All results below come from a machine-learned surrogate that estimates what the named method would give; none is a calculation or measurement. Some random noise has been added.

System: an extra Ag atom between lattice sites at the Si(001) face beneath a layer of CuAl2 (remark: an idealized interface); functional: ML-estimated r2SCAN; segregation energy per dopant atom: -2.2 eV.
Within ML-estimated r2SCAN, the segregation energy per atom (most stable interface position minus a position inside the semiconductor) for an extra Fe atom between lattice sites placed at the Sc-on-Si(001) interface (remark: an idealized interface) comes to -2.2 eV.
Within the ML-estimated r2SCAN approximation, the interface segregation energy (lowest-energy interface site minus semiconductor bulk site) for a single Fe interstitial at the buried interface of amorphous B0.9Hf0.1O1.55-covered Si(001) (remark: an idealized interface; a learned potential made the glass) takes the value 0.46 eV.
This section concerns LaSn3 on Si(110) with Bi occupying one Si site at the interface (remark: an idealized interface), whose segregation energy (energy change on moving the dopant from inside the semiconductor to its most stable interface site) in ML-estimated r2SCAN is -2.34 eV.
In this work, the dopant segregation energy (positive if the dopant prefers the semiconductor interior to every interface site) for an interstitial Co atom at the Si(001) face beneath a layer of LaGe (relaxed from COD 7222537) (remark: an idealized interface) at the ML-estimated r2SCAN level is about -1.73 eV.
[ML-estimated r2SCAN] The segregation energy (negative when the best interface site is more stable than a site inside the semiconductor) for an interstitial Cu atom located at the Ge(001)/NiGe boundary (remark: an idealized interface) is about -1.3 eV.
